Calculated results with some random noise added

HfO$_2$ (space group Pca2$_1$, #29), fluorine-nitrogen pair (F$_{O}$–N$_{O}$); approximate HSE06 hybrid DFT; (2+/+) charge transition level above the VBM: 1.99 eV